Values estimated by a neural network for materials that may not exist (not calculations):

ML-HSE06 with spin–orbit coupling run on GaAs₀.₁₈₇₅Sb₀.₈₁₂₅/In₀.₂₅Al₀.₇₅P (substrate: GaAs(001)) (remark: this method failed a lab check) finished: valence band lineup (GaAs₀.₁₈₇₅Sb₀.₈₁₂₅ measured from In₀.₂₅Al₀.₇₅P) = 1.8 eV
ML-HSE06 with spin–orbit coupling run on Zn₀.₅Mg₀.₅Se₀.₅Te₀.₅/In₀.₂₅Al₀.₇₅As₀.₁₂₅Sb₀.₈₇₅ (substrate: In₀.₇₅Al₀.₂₅As(001)) (remark: this method failed a lab check) finished: valence band lineup (Zn₀.₅Mg₀.₅Se₀.₅Te₀.₅ measured from In₀.₂₅Al₀.₇₅As₀.₁₂₅Sb₀.₈₇₅) = -1.3 eV
ML-HSE06 with spin–orbit coupling run on Cd₀.₁₂₅Mg₀.₈₇₅Te/CdS₀.₂₅Te₀.₇₅ (substrate: Zn₀.₀₆₂₅Mg₀.₉₃₇₅Te(001)) (remark: this method failed a lab check) finished: valence band lineup (Cd₀.₁₂₅Mg₀.₈₇₅Te measured from CdS₀.₂₅Te₀.₇₅) = -0.5 eV
ML-HSE06 with spin–orbit coupling run on Si₀.₁₂₅Ge₀.₇₅Sn₀.₁₂₅/Si (substrate: Si₀.₅Ge₀.₅(001)) (remark: this method failed a lab check) finished: valence band lineup (Si₀.₁₂₅Ge₀.₇₅Sn₀.₁₂₅ measured from Si) = 0.9 eV
ML-HSE06 with spin–orbit coupling run on GaAs₀.₁₂₅Sb₀.₈₇₅/Ge (substrate: GaAs(001)) (remark: this method failed a lab check) finished: valence band lineup (GaAs₀.₁₂₅Sb₀.₈₇₅ measured from Ge) = 0.4 eV
ML-HSE06 with spin–orbit coupling run on In₀.₅Ga₀.₅As₀.₁₈₇₅Sb₀.₈₁₂₅/GaAs₀.₁₈₇₅Sb₀.₈₁₂₅ (substrate: GaSb(110)) (remark: this method failed a lab check) finished: valence band lineup (In₀.₅Ga₀.₅As₀.₁₈₇₅Sb₀.₈₁₂₅ measured from GaAs₀.₁₈₇₅Sb₀.₈₁₂₅) = 0.1 eV
ML-HSE06 with spin–orbit coupling run on Si₀.₄₀₆₂₅Ge₀.₅₉₃₇₅/Ge₀.₉₀₆₂₅Sn₀.₀₉₃₇₅ (substrate: GaAs(001)) (remark: this method failed a lab check) finished: valence band lineup (Si₀.₄₀₆₂₅Ge₀.₅₉₃₇₅ measured from Ge₀.₉₀₆₂₅Sn₀.₀₉₃₇₅) = -0.5 eV
ML-HSE06 with spin–orbit coupling run on Ge/ZnO (substrate: Si₀.₂₁₈₇₅Ge₀.₇₈₁₂₅(001)) (remark: this method failed a lab check) finished: valence band lineup (Ge measured from ZnO) = 1.4 eV